Estimated by a model fitted to DFT

{"compound": "lithium(110) on top of Sr-terminated SrVO3(001)", "method": "estimated r2SCAN+rVV10", "remark": "this method has passed no lab check, and failed one on pairs that react", "interface separation energy [J m-2]": 0.9}
{"compound": "Nb2B3(111) [Cmcm] with a CaTi2O4(001) [Cmcm] overlayer", "method": "estimated r2SCAN+rVV10", "work of separation per unit area [J m-2]": 2.07}
{"compound": "tungsten(110) on top of yttrium phosphate (100)", "method": "estimated r2SCAN+rVV10", "remark": "this method failed a lab check: a work of adhesion's change between two substrates", "interface separation energy [J m-2]": 1.03}
{"compound": "hafnium diboride (10-11) [P6/mmm] with a titanium hydride (101) [I4/mmm] overlayer", "method": "estimated r2SCAN+rVV10", "work of separation per unit area [J m-2]": 2.75}